largely disordered Al<sub>3</sub>Ir/a-HfO<sub>2</sub> interface, with 7 O/nm² at the interface; ML-DFT (r2SCAN) (remark: a learned potential made the glass); work of separation with slabs frozen at the interface geometry 3.44 J m-2